Neural-network predictions for materials that may not exist (not calculations):

Within ML-r²SCAN, MgIn2Ge2 (P63/mmc) is found to have a universal elastic anisotropy (A<sub>U</sub>) of 1.3.
Within ML-r2SCAN+U, InAl<sub>2</sub>VO<sub>6</sub> (R3, No. 146) is found to have a universal elastic anisotropy (A<sub>U</sub>) of 0.3.
Ba<sub>3</sub>ScRh<sub>8</sub> (R3m, No. 160) was studied in ML-r²SCAN, where its universal elastic anisotropy (A<sub>U</sub>) equals 0.3.
Ge2 Mg1 Pd1 Y2 (P-6m2, #187) was studied in ML-r²SCAN, where its universal elastic anisotropy (A<sub>U</sub>) equals 0.3.